amorphous 51.8TiO2·29SrO·15.5ZrO2·3.6Al2O3 by ML-r2SCAN+rVV10 (remark: a learned potential made the glass) → cation coordination number (mean) 6.04